These calculated values have been blurred a little, so none is exact.

Within the approximate r2SCAN approximation, the impurity energy at the interface relative to the Ge interior for the Si0.5Ge0.5/Ge(001) heterojunction with an interfacial Ge or Si atom replaced by Ga (incorporated dose: 1.55x10^14 at/cm2) (remark: the alloy is an ordered stand-in) takes the value about 0.0 eV.
The approximate r²SCAN (VASP, unrelaxed, k points: 2, spin orbit: False) value of the electron barrier height shift for the arsenic dopant replacing silicon at site 1 of atomic plane 1 (coordinated by 4 Si) at the interface between silicon and amorphous Pt0.50Si0.50, sample 1 is -0.34 eV.
What does approximate HSE06 + SOC give for the conduction-band edge of In0.3125Ga0.6875As above that of GaAs0.6875P0.3125 of the GaAsP (P content 31.25%)/InGaAs (In content 31.25%) heterojunction, (001) orientation, at the in-plane lattice constant of GaAs? about -0.42 eV.
With the approximate r2SCAN functional, the grain boundary segregation free energy for N-doped Ni at 650 K works out to about -0.6 eV.
The segregation energy ΔE_seg vs. bulk that approximate r²SCAN (VASP, relaxed) assigns to a-Ti0.62(Si,Ge)0.38/Si0.5Ge0.5 contact sample 1 with interstitial Sb in the film (site 3, neighbors: 3 Ti, 3 Ge, 3 Si) is about -0.6 eV.
[approximate r²SCAN with HSE06 band edges] The p-type SBH for crystalline IrZn on a-ZrO2, with 7 O/nm² at the interface (remark: a learned potential made the glass; doubtful) is about 2.78 eV.
Modelling Zn in place of Ge or Si at the interface of Si0.5Ge0.5 on Si(001) (1.69×10¹⁴ per cm²) (remark: the alloy is an ordered stand-in) with approximate HSE06, one finds that the impurity energy at the interface relative to the Si interior is -0.5 eV.
The entry for V_As-mediated N_As diffusion in AlAs (aluminum arsenide) (q = +1) records the approximate HSE06 3D migration barrier as 3.04 eV.
With the approximate r²SCAN with HSE06 band edges functional, the p-type SBH for the titanium trialuminide/6H-SiC(0001) metal-semiconductor junction (remark: this method failed its lab check) works out to 2.0 eV.
Method: approximate r2SCAN; property: E_a for diffusion; structure: V_Ir-mediated Sn_Ir diffusion in Ir; value: 4.07 eV.
For Pd migration by the vacancy mechanism in Al (Fm-3m, fcc, on Al's site, paired with a vacancy of Al), the approximate r2SCAN solute-vacancy binding energy (positive = attractive) is 0.06 eV.
We consider N interstitial migration in CdTe (cadmium telluride) (q = +1, unpaired electrons: 2), for which the approximate HSE06 3D migration barrier is about 0.96 eV.
Using approximate HSE06, we find that the (2+/0) defect level below the bottom of the conduction band for an O interstitial in ordered Hf0.5Zr0.5O2 (Pc, alloy with ordered site occupancy) (remark: the host may rearrange around O_i(+2)) is about 5.34 eV.
For a C–W defect pair (C_O–W_In) in bixbyite In2O3 (remark: a level of C_O–W_In may be missing), the approximate r2SCAN lowest energy found relative to the nearest-neighbour configuration for defects 4.28 Å apart in charge state +1 is 1.65 eV.
Approximate r2SCAN | V_Al-mediated Ca_Al diffusion in Al2O3 (aluminum oxide) (C2/m, θ-phase, q = -4) (remark: r2SCAN's barrier changed by +0.33 eV from the smaller supercell to the larger, so it may not be converged in the cell's size) | three-dimensional diffusion barrier (upper limit) | 3.19 eV
With approximate r²SCAN+rVV10 with HSE06 band edges, the p-type SBH for AlGaN2(100) [wurtzite (11-20)] covered by silver subfluoride (10-10) (remark: this method failed a lab check: a barrier's change between two metals on one substrate) is about 1.23 eV.
Approximate r2SCAN predicts the (2+/1+) defect level above the top of the valence band for C on O's site in HfO2 (Pca21) to be 1.91 eV.
Approximate r2SCAN | the Ge/Si(110) heterojunction with Cu incorporated interstitially at the interface (incorporated dose: 1.59x10^14 at/cm2) (remark: another sort of site lies lower) | solute energy difference (germanium interior minus silicon interior) | 0.61 eV
